Estimates from a network trained on simulations for materials that may not exist (not calculations):

1. GaIrBa6 (space group Pm): ML-DFT (PBEsol) bulk modulus K 12.3 GPa
2. Na5IO6 (space group P6_3): ML-DFT (r2SCAN) bulk modulus K 58 GPa
3. Li2CoFeLa6 (space group I4mm): ML-DFT (r2SCAN) bulk modulus K 26.1 GPa
4. Ga4Ti (space group Immm): ML-DFT (r2SCAN) bulk modulus K 96 GPa
5. KLaS2 (potassium lanthanum sulfide) (space group R-3m): ML-DFT (r2SCAN) bulk modulus K 40.0 GPa
6. HfZnTeO6 (space group P-31c): ML-DFT (r2SCAN) bulk modulus K 134 GPa
7. Sc2EuS4 (space group Pmm2): ML-DFT (r2SCAN) bulk modulus K 67 GPa
8. Ba3SrOs2O9 (space group P-3m1): ML-DFT (r2SCAN) bulk modulus K 129 GPa
9. Zr9InMg2O12 (space group P-3m1): ML-DFT (r2SCAN) bulk modulus K 182 GPa
10. Al5B11C11 (space group R-3c): ML-DFT (r2SCAN) bulk modulus K 193 GPa
11. Bi2V3Nb24Sc3C7 (space group F-43m): ML-DFT (r2SCAN) bulk modulus K 183 GPa
12. Ba2AlNbO6 (barium aluminum niobate) (space group P6_3/mmc): ML-DFT (r2SCAN) bulk modulus K 156 GPa